Output of a DFT surrogate for possibly hypothetical materials.

Calculations on amorphous Mg36Al36Si14Sn14 oxide with ML-r²SCAN+rVV10 (remark: a learned potential made the glass) yield a density of 3.65 g/cm³.
With ML-r²SCAN+rVV10, we obtain for amorphous Zn0.9Ca0.05Si0.05Ox (remark: a learned potential made the glass) a density of 5.19 g/cm³.
Calculations on amorphous Ga56Mo20Zr13Si11 oxynitride with 15% N with ML-r²SCAN+rVV10 (remark: a learned potential made the glass) yield a density of 5.00 g/cm³.
Calculations on amorphous Ta0.68Bi0.27La0.05Ox with ML-r²SCAN+rVV10 (remark: a learned potential made the glass) yield a density of 7.97 g/cm³.
With ML-r²SCAN+rVV10, we obtain for amorphous Hf64Ni26Ba10 oxide (remark: a learned potential made the glass) a density of 8.32 g/cm³.
Calculations on amorphous La51Hf18Bi17B14 oxide with ML-r²SCAN+rVV10 (remark: a learned potential made the glass) yield a density of 6.94 g/cm³.
Calculations on amorphous Si0.53Ga0.35W0.12Ox with ML-r²SCAN+rVV10 (remark: a learned potential made the glass) yield a density of 3.46 g/cm³.
With ML-r²SCAN+rVV10, we obtain for amorphous Ti92Al8 oxide (remark: a learned potential made the glass) a density of 3.87 g/cm³.
Calculations on amorphous Te0.74Ag0.26 with ML-r²SCAN+rVV10 (remark: a learned potential made the glass) yield a density of 6.74 g/cm³.
Calculations on amorphous Al0.36Ta0.35Hf0.29Ox with ML-r²SCAN+rVV10 (remark: a learned potential made the glass) yield a density of 7.03 g/cm³.
With ML-DFT (r2SCAN), we obtain for amorphous Co0.61P0.26B0.09Fe0.04 (remark: a learned potential made the glass) a density of 7.45 g/cm³.
Calculations on amorphous Al0.7Sr0.27Si0.03Ox with ML-r²SCAN+rVV10 (remark: a learned potential made the glass) yield a density of 3.41 g/cm³.
Calculations on amorphous In36Si3Se32S29 with ML-r²SCAN+rVV10 (remark: a learned potential made the glass) yield a density of 4.85 g/cm³.
Calculations on amorphous Te0.53S0.25Ga0.12Sn0.1 with ML-r²SCAN+rVV10 (remark: a learned potential made the glass) yield a density of 5.09 g/cm³.
Calculations on amorphous Ti53Hf32Y15 oxide with ML-r²SCAN+rVV10 (remark: a learned potential made the glass) yield a density of 6.04 g/cm³.
Calculations on amorphous Ni73Sn19In8 oxide with ML-r²SCAN+rVV10 (remark: a learned potential made the glass) yield a density of 6.16 g/cm³.
Calculations on amorphous Zr61La22Ta17 oxide with ML-r²SCAN+rVV10 (remark: a learned potential made the glass) yield a density of 6.20 g/cm³.
Calculations on amorphous Ge24Si10Te55Se11 with ML-r²SCAN+rVV10 (remark: a learned potential made the glass) yield a density of 4.91 g/cm³.
Calculations on amorphous In0.46Si0.28Zn0.26Ox with ML-r²SCAN+rVV10 (remark: a learned potential made the glass) yield a density of 5.29 g/cm³.
With ML-r²SCAN+rVV10, we obtain for amorphous Si0.63La0.27B0.1Ox (remark: a learned potential made the glass) a density of 3.56 g/cm³.
Calculations on amorphous Lu0.54Hf0.28Si0.18Ox with ML-r²SCAN+rVV10 (remark: a learned potential made the glass) yield a density of 8.16 g/cm³.
With ML-r²SCAN+rVV10, we obtain for amorphous Te0.72Si0.19As0.09 (remark: a learned potential made the glass) a density of 4.89 g/cm³.
Calculations on amorphous Fe0.62Al0.28B0.1 with ML-DFT (r2SCAN) (remark: a learned potential made the glass) yield a density of 6.02 g/cm³.
Calculations on amorphous Ni0.45Ca0.42B0.13 with ML-DFT (r2SCAN) (remark: a learned potential made the glass) yield a density of 3.70 g/cm³.